ZrSiS/monolayer WSSe (S side down) contact by ML-r²SCAN+rVV10 => work per unit area to rigidly separate the interface 0.30 J m-2